{"compound": "Zr₀.₃₅La₀.₂₅Ti₀.₂Nb₀.₂O₁.₉₈ glass", "method": "ML-DFT-r2SCAN", "remark": "a learned potential made the glass", "ε(0)": 24.4}
{"compound": "In₀.₆₂Al₀.₂₄Si₀.₁₄O₁.₅₇ glass", "method": "ML-DFT-r2SCAN", "remark": "a learned potential made the glass", "ε(0)": 12.5}
{"compound": "amorphous Al41Hf41Lu18 oxynitride with 29% N", "method": "ML-DFT-r2SCAN", "remark": "a learned potential made the glass", "ε(0)": 15.9}
{"compound": "silicon germanium oxynitride glass (Si₀.₅₈Ge₀.₄₂O₁.₅₅₆N₀.₂₉₆)", "method": "ML-DFT-r2SCAN", "remark": "a learned potential made the glass", "ε(0)": 5.40}
{"compound": "amorphous In42Zn29Hf22Sn7 oxide", "method": "ML-DFT-r2SCAN", "remark": "a learned potential made the glass", "ε(0)": 16.5}
{"compound": "amorphous P85Hf10Al5 oxide", "method": "ML-DFT-r2SCAN", "remark": "a learned potential made the glass", "ε(0)": 5.40}
{"compound": "Sn₀.₇₈W₀.₁₃Ge₀.₀₉Ox glass", "method": "ML-DFT-r2SCAN", "remark": "a learned potential made the glass", "ε(0)": 14.0}
{"compound": "silicon tin barium oxynitride glass (Si₀.₇₄Sn₀.₁₉Ba₀.₀₇O₁.₄₀₄N₀.₃₅₁)", "method": "ML-DFT-r2SCAN", "remark": "a learned potential made the glass", "ε(0)": 7.48}
{"compound": "Ge₀.₆₇Nb₀.₃₃O₂.₁₇ glass", "method": "ML-DFT-r2SCAN", "remark": "a learned potential made the glass", "ε(0)": 9.0}
{"compound": "aluminum hafnium oxynitride glass (Al₀.₇₃Hf₀.₂₇O₀.₆₅₄N₀.₆₅₄)", "method": "ML-DFT-r2SCAN", "remark": "a learned potential made the glass", "ε(0)": 13.3}
{"compound": "S₀.₄Ge₀.₃₇Si₀.₁₄Se₀.₀₉ glass", "method": "ML-DFT-r2SCAN", "remark": "a learned potential made the glass", "ε(0)": 12.8}
{"compound": "amorphous Si69Sr31 oxynitride with 60% N", "method": "ML-DFT-r2SCAN", "remark": "a learned potential made the glass", "ε(0)": 10.0}
{"compound": "hafnium zirconium oxynitride glass (Hf₀.₅₂Zr₀.₄₈O₀.₈₅₈N₀.₇₆₁)", "method": "ML-DFT-r2SCAN", "remark": "a learned potential made the glass", "ε(0)": 27.2}
{"compound": "amorphous Mg76Ta24 oxide", "method": "ML-DFT-r2SCAN", "remark": "a learned potential made the glass", "ε(0)": 13.5}
{"compound": "amorphous Hf49Fe37Si14 oxide", "method": "ML-DFT-r2SCAN", "remark": "a learned potential made the glass", "ε(0)": 15.1}
{"compound": "Se₀.₅Sb₀.₃₃S₀.₁₇ glass", "method": "ML-DFT-r2SCAN", "remark": "a learned potential made the glass", "ε(0)": 24.3}
{"compound": "Al₀.₅₇Hf₀.₃₃Zr₀.₁O₁.₇₂ glass", "method": "ML-DFT-r2SCAN", "remark": "a learned potential made the glass", "ε(0)": 13.6}
{"compound": "Se₀.₄₇Sb₀.₃₉In₀.₁₄ glass", "method": "ML-DFT-r2SCAN", "remark": "a learned potential made the glass", "ε(0)": 34.1}
{"compound": "amorphous Zr62Si38 oxide", "method": "ML-DFT-r2SCAN", "remark": "a learned potential made the glass", "ε(0)": 13.7}
{"compound": "Si₀.₅₆Y₀.₂₅Al₀.₁₉O₁.₇₈ glass", "method": "ML-DFT-r2SCAN", "remark": "a learned potential made the glass", "ε(0)": 7.7}
{"compound": "Se₀.₄₇Ge₀.₃₃Te₀.₂ glass", "method": "ML-DFT-r2SCAN", "remark": "a learned potential made the glass", "ε(0)": 12.7}
{"compound": "Zn₀.₆₃In₀.₂₈Si₀.₀₉O₁.₂₃ glass", "method": "ML-DFT-r2SCAN", "remark": "a learned potential made the glass", "ε(0)": 12.9}
{"compound": "Zn₀.₆₂W₀.₃₁Si₀.₀₇O₁.₆₉ glass", "method": "ML-DFT-r2SCAN", "remark": "a learned potential made the glass", "ε(0)": 11.4}
{"compound": "amorphous In oxynitride with 65% N", "method": "ML-DFT-r2SCAN", "remark": "a learned potential made the glass", "ε(0)": 19.7}